# Output of a DFT surrogate

[ML-DFT-r2SCAN] Mg13Al2O16 (space group C2/m): strongest infrared line = 406 cm-1
[ML-r2SCAN+rVV10] Cs3K3AsP (space group R3m): transverse sound speed = 1.45 km/s